monoclinic Mn2HgSiTeS3 (Cm), (010) facet by ML-r2SCAN+rVV10 => surface energy σ 0.54 J/m2